Estimated by a model fitted to DFT

compound	symmetry	system	functional	remark	result
zinc-blende SiGe	-	oxygen–arsenic complex (OGe–AsSi), an ordered alloy	ML-estimated HSE	-	binding energy of the complex (positive means attraction) for Fermi energy at the conduction band edge 1.66 eV
rutile stannic oxide	-	zirconium–boron complex (ZrSn–BSn)	ML-estimated HSE	-	binding energy of the complex (positive means attraction) for B_Sn¹⁺ + Zr_Sn⁰ → (B_Sn–Zr_Sn)¹⁺ 0.51 eV
m-hafnium dioxide	-	oxygen–nickel complex (O_i–Ni_i)	ML-estimated HSE	-	binding energy of the complex (positive means attraction) for Ni_i²⁺ + O_i²⁻ → (Ni_i–O_i)⁰ 1.61 eV
indium(III) phosphide (InP)	-	phosphorus–calcium complex (PIn–CaIn)	surrogate HSE	-	binding energy of the complex (positive means attraction) for Ca_In¹⁻ + P_In⁰ → (Ca_In–P_In)¹⁻ 0.27 eV
monoclinic zirconium oxide	-	nickel–hydrogen complex (Ni_i–H_i)	ML-estimated HSE	shallow levels aren't counted	(1+/2+) level relative to the valence band maximum 2.85 eV
beta-silicon nitride	P6_3/m	silicon–lithium complex (SiN–LiSi)	ML-HSE	-	binding energy of the complex (positive means attraction) for Li_Si⁰ + Si_N¹⁺ → (Li_Si–Si_N)¹⁺ 6.55 eV
silicon (Si)	-	carbon–magnesium complex (C_i–Mg_Si)	ML-predicted HSE	-	binding energy of the complex (positive means attraction) for Fermi energy at the conduction band edge 0.96 eV
4H-SiC	P63mc	Sc on Si's site next to Zn on C's site	ML-estimated HSE	shallow levels aren't counted	(2-/1-) level relative to the valence band maximum 2.02 eV
bixbyite indium sesquioxide	Ia-3	nitrogen–arsenic complex (N_i–As_O)	ML-predicted HSE	-	binding energy of the complex (positive means attraction) for As_O³⁺ + N_i¹⁺ → (As_O–N_i)⁴⁺ 1.45 eV
zinc telluride (ZnTe)	-	Au_i migration, +1 charge state	estimated HSE	-	migration barrier 0.38 eV
Ga2O3	C2/m	As migration by the interstitial mechanism, β-phase, charge +1	ML-r²SCAN	-	migration barrier 0.51 eV
gallium(III) nitride (GaN)	-	vacancy-assisted diffusion of substitutional molybdenum on gallium sites, -2 charge state	surrogate r²SCAN	-	migration barrier 2.7 eV
alpha-Al2O3	R-3c	Ge on Al's site next to Si on O's site	surrogate HSE	-	binding energy of the complex (positive means attraction) for Ge_Al¹⁺ + Si_O²⁺ → (Ge_Al–Si_O)³⁺ 0.46 eV
aluminum nitride (AlN)	-	potassium–boron complex (K_i–B_Al)	estimated HSE	shallow levels aren't counted	(1+/2+) level relative to the valence band maximum 0.23 eV
wurtzite ZnO	P63mc	Se on O's site next to Se on O's site	ML-HSE	-	binding energy of the complex (positive means attraction) for Se_O⁰ + Se_O⁰ → (Se_O–Se_O)⁰ 0.05 eV
quartz-type germanium oxide	-	potassium–nitrogen complex (K_i–N_O)	ML-HSE	-	binding energy of the complex (positive means attraction) for N_O¹⁺ + K_i¹⁺ → (N_O–K_i)²⁺ -0.66 eV
diamond-cubic Ge	Fd-3m	C on Ge's site next to interstitial Mn	estimated HSE	-	binding energy of the complex (positive means attraction) for C_Ge⁰ + Mn_i²⁺ → (C_Ge–Mn_i)²⁺ 0.12 eV
gallium(III) arsenide (GaAs)	-	nickel–boron complex (Ni_i–B_Ga)	ML-estimated HSE	shallow levels aren't counted	(0/1+) level relative to the valence band maximum 0.2 eV
C	Fd-3m	P on C's site next to interstitial Cl	ML-predicted HSE	shallow levels aren't counted	(1-/0) level relative to the valence band maximum 4.86 eV
hafnon (hafnium orthosilicate)	-	tin–phosphorus complex (SnSi–PO)	estimated HSE	shallow levels aren't counted	(1-/1+) level relative to the valence band maximum 2.94 eV
h-boron nitride	P6_3/mmc	vacancy–gallium complex (VB–GaB)	surrogate HSE	-	binding energy of the complex (positive means attraction) for Ga_B⁰ + V_B⁰ → (Ga_B–V_B)⁰ 2.2 eV